ML-r2SCAN predicts that IrTa on amorphous SiO2 (remark: a learned potential made the glass) has a unrelaxed work of separation of 1.84 J/m².
ML-r2SCAN gives amorphous ZrO₂ with a crystalline W₃HfN₄ overlayer, with 2 interfacial O atoms per nm² (remark: a learned potential made the glass) a unrelaxed work of separation of 3.91 J/m².
ML-r2SCAN gives amorphous ZrO₂ with a crystalline V₃Ag overlayer, with 7 interfacial O atoms per nm² (remark: a learned potential made the glass) a unrelaxed work of separation of 2.77 J/m².
ML-r2SCAN predicts that amorphous SiO₂ with a RuIr overlayer (remark: a learned potential made the glass) has a unrelaxed work of separation of 0.76 J/m².
ML-r2SCAN predicts that amorphous Al₂O₃ with a crystalline ZnC overlayer (remark: a learned potential made the glass) has a unrelaxed work of separation of 1.42 J/m².
ML-r2SCAN gives amorphous SiO₂ with a crystalline W₃MoN₄ overlayer (remark: a learned potential made the glass) a unrelaxed work of separation of 0.67 J/m².
ML-r2SCAN predicts that amorphous ZrO₂ with a crystalline AgHfN₂ overlayer, with 2 interfacial O atoms per nm² (remark: a learned potential made the glass) has a unrelaxed work of separation of 3.45 J/m².
ML-r2SCAN predicts that amorphous Al₂O₃ with a largely disordered BeZr overlayer, with 7 interfacial O atoms per nm² (remark: a learned potential made the glass) has a unrelaxed work of separation of 2.60 J/m².
ML-r2SCAN predicts that amorphous HfO₂ with a GaMn overlayer, with 2 interfacial O atoms per nm² (remark: a learned potential made the glass) has a unrelaxed work of separation of 1.67 J/m².
ML-r2SCAN predicts that amorphous ZrO₂ with a crystalline Hf₃CdN₄ overlayer (remark: a learned potential made the glass) has a unrelaxed work of separation of 2.27 J/m².
ML-r2SCAN gives amorphous ZrO₂ with a largely disordered GaCo overlayer, with 7 interfacial O atoms per nm² (remark: a learned potential made the glass) a unrelaxed work of separation of 2.79 J/m².
ML-r2SCAN gives amorphous SiO₂ with an Al₃Mo overlayer (remark: a learned potential made the glass) a unrelaxed work of separation of 0.62 J/m².
ML-r2SCAN predicts that crystalline WCdN2 on amorphous ZrO2 with 7 O/nm² between them (remark: a learned potential made the glass) has a unrelaxed work of separation of 3.44 J/m².
ML-r2SCAN predicts that amorphous ZrO₂ with a crystalline Sc overlayer (remark: a learned potential made the glass) has a unrelaxed work of separation of 5.22 J/m².
ML-r2SCAN gives amorphous Al₂O₃ with a Zr overlayer (remark: a learned potential made the glass) a unrelaxed work of separation of 3.53 J/m².
ML-r2SCAN gives amorphous Al₂O₃ with a crystalline IrN overlayer (remark: a learned potential made the glass) a unrelaxed work of separation of 1.43 J/m².
ML-r2SCAN predicts that Ta3V on amorphous HfO2 (remark: a learned potential made the glass) has a unrelaxed work of separation of 3.46 J/m².
ML-r2SCAN gives amorphous ZrO₂ with a crystalline Mg₃Al overlayer (remark: a learned potential made the glass) a unrelaxed work of separation of 2.26 J/m².
ML-r2SCAN gives amorphous ZrO₂ with a Re₃Ta overlayer (remark: a learned potential made the glass) a unrelaxed work of separation of 3.35 J/m².
ML-r2SCAN gives crystalline Nb3WC4 on amorphous HfO2 with 7 O/nm² between them (remark: a learned potential made the glass) a unrelaxed work of separation of 2.53 J/m².
ML-r2SCAN predicts that amorphous HfSiO₄ with a Pd₃Ta overlayer, with 2 interfacial O atoms per nm² (remark: a learned potential made the glass) has a unrelaxed work of separation of 1.42 J/m².
ML-r2SCAN gives crystalline Zr3Tl on amorphous ZrO2 (remark: a learned potential made the glass) a unrelaxed work of separation of 3.93 J/m².
ML-r2SCAN gives crystalline Ti3SiC4 on amorphous HfSiO4 (remark: a learned potential made the glass) a unrelaxed work of separation of 1.44 J/m².
ML-r2SCAN predicts that amorphous ZrO₂ with a Ti overlayer (remark: a learned potential made the glass) has a unrelaxed work of separation of 4.85 J/m².
ML-r2SCAN predicts that amorphous HfSiO₄ with a crystalline Au₃Ta overlayer (remark: a learned potential made the glass) has a unrelaxed work of separation of 1.23 J/m².
ML-r2SCAN predicts that amorphous ZrO₂ with a Pd₃Cr overlayer (remark: a learned potential made the glass) has a unrelaxed work of separation of 1.65 J/m².
ML-r2SCAN gives amorphous SiO₂ with a crystalline TiZr overlayer (remark: a learned potential made the glass) a unrelaxed work of separation of 3.54 J/m².
ML-r2SCAN predicts that CoSc on amorphous SiO2 (remark: a learned potential made the glass) has a unrelaxed work of separation of 2.47 J/m².
ML-r2SCAN predicts that amorphous HfSiO₄ with a largely disordered BeRh overlayer, with 4.5 interfacial O atoms per nm² (remark: a learned potential made the glass) has a unrelaxed work of separation of 2.51 J/m².
ML-r2SCAN predicts that amorphous Al₂O₃ with a Fe₃Al overlayer (remark: a learned potential made the glass) has a unrelaxed work of separation of 1.83 J/m².
ML-r2SCAN predicts that amorphous HfO₂ with a HfTi overlayer, with 7 interfacial O atoms per nm² (remark: a learned potential made the glass) has a unrelaxed work of separation of 3.31 J/m².
ML-r2SCAN predicts that amorphous Al₂O₃ with a crystalline Mo₃Mg overlayer, with 2 interfacial O atoms per nm² (remark: a learned potential made the glass) has a unrelaxed work of separation of 2.29 J/m².